Estimates from a network trained on simulations for possibly hypothetical materials (not first-principles results)

| compound | case | method | result |
|---|---|---|---|
| In2Li3Na3F12 garnet | migration of the Li vacancy, ion charge: 1, path: the easiest | ML-r²SCAN on a learned potential's paths | migration barrier Em 0.6 eV |
| ferroelectric orthorhombic ZrO2(100) on top of B6As(01-12) | - | ML-r²SCAN+rVV10 with HSE06 band edges | band offset VBM(ZrO2) − VBM(B6As) -2.6 eV |